Estimated by a model fitted to DFT

Calculations on Pm-3m TiRe(100) on Pbam Y4C5(100) with estimated r2SCAN+rVV10 yield an ideal work of separation (W_sep) of 2.73 J m-2.
Calculations on the Ta₄AlC₃ (0001) [P6₃/mmc]/Co₂FeAl (111) [Fm3̄m] interface with estimated r2SCAN+rVV10 yield an ideal work of separation (W_sep) of 4.79 J m-2.
With estimated r2SCAN+rVV10, we obtain for the Gd₂BiO₂ (103) [I4/mmm]/NiSb₂ (010) [Pnnm] interface an ideal work of separation (W_sep) of 0.87 J m-2.
Calculations on the Co₂FeGa (111) [Fm3̄m]/BiPO₄ (0001) [P3₁21] interface with estimated r2SCAN+rVV10 (remark: this method failed a lab check: work of separation) yield an ideal work of separation (W_sep) of 1.55 J m-2.
With estimated r2SCAN+rVV10, we obtain for the BaNb₄O₆ (100) [P4/mmm]/LaSe (100) [Fm3̄m] interface an ideal work of separation (W_sep) of 2.14 J m-2.
Calculations on Fm-3m Co2MnSi(110) on C2/m TiO(20-1) with estimated r2SCAN+rVV10 yield an ideal work of separation (W_sep) of 2.9 J m-2.
Calculations on the AuSn (101̄0) [P6₃/mmc]/ScGe (111) [Cmcm] interface with estimated r2SCAN+rVV10 yield an ideal work of separation (W_sep) of 1.37 J m-2.
With estimated r2SCAN+rVV10, we obtain for the Zr₅Al₃C (0001) [P6₃/mcm]/Ge₂As₂Te₅ (0001) [P3̄m1] interface (remark: this method failed a lab check: work of separation) an ideal work of separation (W_sep) of 2.37 J m-2.